Surrogate-model predictions

Within ML-estimated HSE06, P substituting for Zn next to an interstitial Li atom in wurtzite ZnO (remark: shallow levels aren't counted) is found to have a +4/+2 level below the conduction band minimum of 1.22 eV.

Sodium substituting for gallium beside carbon replacing an arsenic atom in CuAu-type InGaAs2 (an ordered alloy) was studied in surrogate HSE06 (remark: shallow levels aren't counted), where its 0/-1 transition level relative to the CBM (downward) equals 0.5 eV.

As on Si's site next to interstitial Ni in 4H-SiC was studied in ML-HSE06 (remark: shallow levels aren't counted), where its transition level below conduction band (+2/+1) equals 2.69 eV.

Within ML-predicted HSE06, the complex formed by substitutional Be and an interstitial vanadium atom in diamond (C) (remark: shallow levels aren't counted) is found to have an E_CBM - E(0/-) of 1.98 eV.

Within ML-predicted HSE06, the nearest-neighbour configuration of the B_Si substitutional defect and an interstitial Cu atom in α-quartz SiO2 (remark: shallow levels aren't counted) is found to have a transition level below conduction band (+1/0) of 5.04 eV.

Within ML-HSE06, a nearest-neighbor pair of a fluorine atom at an interstitial site and chlorine substituting for oxygen in bixbyite In2O3 (remark: shallow levels aren't counted) is found to have a transition level below conduction band (+1/0) of 2.1 eV.

Al on Ga's site next to interstitial Sb in zinc-blende GaSb was studied in ML-HSE06 (remark: shallow levels aren't counted), where its charge transition level (0/-1) below the conduction band minimum equals 0.19 eV.

Within ML-predicted HSE06, the Al_Si-Sn_Si pair in sinoite (Si2N2O) (remark: shallow levels aren't counted) is found to have a CBM-referenced depth of ε(0/-1) of 5.68 eV.

The first-neighbour pair formed by a single Ti atom replacing Ge and Cd at a site normally held by Ge in quartz-type GeO2 was studied in estimated HSE06 (remark: shallow levels aren't counted), where its ε(+2/+1) measured down from the conduction band edge equals 5.32 eV.

A missing zirconium atom beside a missing hafnium atom in HfZrO4 (Pc) (an ordered alloy) was studied in ML-HSE06 (remark: shallow levels aren't counted), where its transition level below conduction band (-2/-3) equals 3.58 eV.

O in place of one F atom next to a C atom at an interstitial site in fluorite CaF2 was studied in ML-predicted HSE06 (remark: shallow levels aren't counted), where its +3/+1 level below the conduction band minimum equals 6.01 eV.

Within ML-predicted HSE06, a complex of gallium replacing an aluminum atom and a molybdenum atom occupying an aluminum site in θ-Al2O3 (remark: shallow levels aren't counted) is found to have a +3/+2 thermodynamic level below the CBM of 5.62 eV.

Within ML-estimated HSE06, the P_N substitutional defect directly beside W occupying one Ga site in alpha-GaN (remark: shallow levels aren't counted) is found to have a charge transition level (+1/0) below the conduction band minimum of 0.39 eV.

A nearest-neighbor pair of a chlorine atom occupying an oxygen site and boron at a zirconium site in monoclinic ZrO2 (P21/c) was studied in ML-HSE06 (remark: shallow levels aren't counted), where its E_C − ε(0/-1) equals 0.29 eV.

The nearest-neighbour configuration of one Na atom in an interstitial position and the C_i defect in β-Ga2O3 was studied in estimated HSE06 (remark: shallow levels aren't counted), where its CBM-referenced depth of ε(+2/+1) equals 1.35 eV.

Within ML-HSE06, Te at a Ge site next to a Ge vacancy in diamond-cubic Ge (Fd-3m) (remark: shallow levels aren't counted) is found to have a +1/0 transition level relative to the CBM (downward) of 0.73 eV.

The P_Al-Si_Al pair in rhombohedral LaAlO3 was studied in ML-predicted HSE06 (remark: shallow levels aren't counted), where its ε(+1/0) measured down from the conduction band edge equals 0.13 eV.

La on Cd's site next to a vacancy of Te in sphalerite-type CdTe was studied in estimated HSE06 (remark: shallow levels aren't counted), where its CBM-referenced depth of ε(+1/0) equals 0.04 eV.

The Cr_i-Fe_i pair in hexagonal La2O3 (P-3m1) was studied in ML-predicted HSE06 (remark: shallow levels aren't counted), where its +3/+2 transition level relative to the CBM (downward) equals 2.72 eV.

Within estimated HSE06, an In_Hf substitution paired with substitutional Si on the O sublattice in monoclinic HfO2 (P21/c) (remark: shallow levels aren't counted) is found to have a distance of the +1/-1 level below the conduction band of 2.48 eV.

Within surrogate HSE06, a C_i interstitial next to a F_i interstitial in zircon (ZrSiO4) (remark: shallow levels aren't counted) is found to have a +1/0 thermodynamic level below the CBM of 3.05 eV.

A single Sb atom replacing Al as a nearest neighbour of the Sc_Al substitutional defect in wurtzite AlN was studied in ML-estimated HSE06 (remark: shallow levels aren't counted), where its distance of the +2/+1 level below the conduction band equals 2.1 eV.